| compound | symmetry | functional | bulk resistivity at room temperature [micro-ohm cm] |
|---|---|---|---|
| V4FeGe3 | I4/mcm | ML-r2SCAN | 126 |
| ScTi4In5 | P4/mmm | ML-PBEsol with spin–orbit coupling | 34 |
| HfBeSi | P63/mmc | ML-r2SCAN | 12 |
| DyTi2N | Cmmm | ML-r2SCAN | 33 |